Surrogate-model predictions

Q: What does ML-predicted HSE06 give for tellurium in place of one oxygen atom paired with a lithium interstitial in α-Al2O3 (remark: shallow levels aren't counted)?
A: The ε(+2/+1) measured down from the conduction band edge is 6.35 eV.

Task: estimate the ML-HSE06 result for a nearest-neighbor pair of the C vacancy and In in place of one C atom in diamond.
Answer: complex binding energy with E_F at the valence band's top 8.82 eV

Q: What does ML-predicted HSE06 give for Cu in interstitial configuration in the +2 charge state in Sc2O3 (space group Ia-3) (bixbyite)?
A: The rate-limiting migration barrier is 1.31 eV.

Task: estimate the ML-predicted r2SCAN result for mobile interstitial Pt in the +1 charge state in MoS2 (bulk 2H).
Answer: migration enthalpy 0.9 eV

Task: estimate the estimated HSE06 result for the C_Si substitutional defect and one Zn atom in place of a host Si atom on neighbouring sites in 4H-SiC (space group P63mc) (remark: shallow levels aren't counted).
Answer: transition level above valence band (-1/-2) 1.3 eV

Task: estimate the ML-estimated HSE06 result for interstitial Mn next to interstitial Na in diamond cubic Si (space group Fd-3m) (remark: shallow levels aren't counted).
Answer: transition level above valence band (+2/+1) 0.65 eV

Task: estimate the ML-estimated r2SCAN result for Ag(i) with charge 0 in HfO2 (space group P21/c) (monoclinic).
Answer: hopping barrier for long-range diffusion 2.1 eV

Q: What does surrogate HSE06 give for the nearest-neighbour configuration of one F atom in an interstitial position and Al on the B sublattice in cubic BN?
A: The charge-conserving binding energy for Al_B(0) + F_i(+1) → Al_B–F_i(+1) is 0.55 eV.